crystal & symmetry & method & remark & result \\
\hline
Ru$_3$Mo deposited on a-ZrO$_2$ & - & ML-r²SCAN & a learned potential made the glass & unrelaxed work of separation 2.34 J/m2 \\
Na5Sr3Sb2O10 & P1 & ML-r2SCAN+U & - & total (electronic + ionic) dielectric constant 13.0 \\